Source of all values: a machine-learned model estimating the named method's output, not calculations or measurements. Some random noise has been added.

For an interstitial Hf atom immediately neighbouring one Mn atom in place of a host Ge atom in SiGe, ordered as zinc blende (the real alloy is random), the pairing energy (isolated neutral defects minus neutral pair, positive if bound) expected from surrogate HSE06 is about 2.60 eV.
Entry for one O atom in an interstitial position at the junction of NiP (relaxed from COD 1537574) and Si(110) (remark: an idealized interface): surrogate r2SCAN dopant segregation energy (positive if the dopant prefers the semiconductor interior to every interface site) = -1.2 eV.
If surrogate r2SCAN is used for an interface between RhSi (FeSi type) and Si(001) containing Au at an interstitial site (remark: an idealized interface), the resulting interface segregation energy (referenced to the dopant inside the semiconductor, negative if the best interface site attracts it) is about -1.94 eV.
We consider the nearest-neighbour configuration of substitutional Si on the Hf site and the Co interstitial in HfO2 (P21/c) (remark: all defects neutral), for which the surrogate HSE06 defect-pair binding energy is 2.1 eV.
Surrogate r2SCAN predicts the minimum segregation energy (interface minus semiconductor interior, at the most favourable site) for Te on the Si sublattice at the amorphous ScTaO4/Si(001) interface (remark: an idealized interface; a learned potential made the glass) to be -2.4 eV.
